Rough figures, taken from calculations and perturbed at random

{"compound": "wurtzite AlN", "system": "Zn occupying one Al site immediately neighbouring Zn at a site normally held by Al", "method": "approximate HSE06", "thermodynamic charge transition level (-1/-2) from the valence band [eV]": 1.79}